Predictions of a model fitted to DFT for materials that may not exist.

With ML-r²SCAN, we obtain for Ca3LiAu2 in Cmmm a plasma frequency along the direction where it is lowest of 4.57 eV. Calculations on SrCu2Zn2 in C2/c with ML-r²SCAN yield a plasma frequency along the direction where it is lowest of 3.82 eV.